Surrogate-model predictions

ML-predicted HSE06 run on monoclinic HfO2, N at a site normally held by O paired with the Sn-on-Hf substitution at nearest-neighbour distance finished: fixed-charge binding energy for N_O(+5) + Sn_Hf(0) → N_O–Sn_Hf(+5) = 0.4 eV
estimated HSE06 run on SiC, interstitial W with charge +1, 4H finished: migration barrier = 2.23 eV
estimated HSE06 run on HfZrO4 (Pc), P_Hf substitution paired with Ta replacing a Hf atom, an ordered alloy (remark: shallow levels aren't counted) finished: -4/-6 level, VBM-referenced = 5.48 eV
ML-predicted HSE06 run on α-Al2O3, substitutional Be on the Al sublattice next to Ca substituting for Al (remark: shallow levels aren't counted) finished: +1/0 level relative to the VBM = 0.92 eV
ML-estimated HSE06 run on diamond (C), one Be atom in an interstitial position next to N on the C sublattice finished: neutral-state association energy = 2.61 eV
estimated HSE06 run on B1 MgO, K_Mg-Y_Mg pair finished: binding energy (positive if they attract) (K_Mg(+1) + Y_Mg(+1) → K_Mg–Y_Mg(+2)) = -0.25 eV
surrogate HSE06 run on rutile TiO2 (P42/mnm), In occupying one Ti site with As substituting for O as its nearest neighbour (remark: shallow levels aren't counted) finished: (0/-2) level measured from the valence band maximum = 2.03 eV
ML-HSE06 run on Cu2O (Pn-3m), interstitial Ti atom in charge state +1, cuprite finished: hopping barrier for long-range diffusion = 0.45 eV
ML-predicted HSE06 run on diamond cubic Si (Fd-3m), nearest-neighbor pair of interstitial Ni and interstitial Fe (remark: shallow levels aren't counted) finished: transition level above valence band (+1/0) = 0.74 eV
ML-predicted HSE06 run on zinc-blende GaAs, interstitial sodium beside an indium atom occupying a gallium site finished: Fermi-level-dependent binding energy at the conduction band's bottom = 0.04 eV
surrogate HSE06 run on crystalline InGaZnO4, with Ga and Zn ordered in rows, Na_Zn-W_In pair finished: complex binding energy with E_F at the conduction band's bottom = 0.41 eV
ML-r2SCAN run on SiO2 (P3221), Ag migration by the interstitial mechanism, α-quartz, charge +2 finished: migration barrier = 0.18 eV